To the reader: each result here is what a machine-learned model estimates the named functional would give, not a calculation or measurement. Some random noise has been added.

Question: For the interface between Cd(0001) and litharge-type SnO(001) containing Mn at an areal density of 11.3 nm^-2 (remark: this method failed a lab check: a work of adhesion's change between two substrates), what is the relaxed work of separation (impurity left on the energetically preferred surface) in ML-r2SCAN+rVV10? Answer: 1.0 J/m².
Modelling substitutional Nb on the Ge site immediately neighbouring a single Hf interstitial in SiGe (F-43m) with ML-HSE06, one finds that the pair binding energy (neutral charge states, negative if unbound) is 2.1 eV.
If you need the work of separation after relaxation for an overlayer of TiN(001) on CoSi(001) (FeSi structure) with H at a coverage of 1/3 ML at the buried interface (remark: this method has passed no lab check, and failed one on pairs that react), ML-r2SCAN+rVV10 gives 1.12 J/m².
The entry for the vacancy-dopant cluster B4V in Ge (Fd-3m) with interstitial Zr attached records the ML-HSE06 incremental binding energy (separate cluster and interstitial minus the combined complex, all neutral) as about 4.77 eV.
Within ML-HSE06, the binding energy (energy released when two neutral defects form a neutral pair) for a complex of Mg on the Si sublattice and one Na atom in an interstitial position at nearest-neighbour separation in SiGe comes to about 1.7 eV.
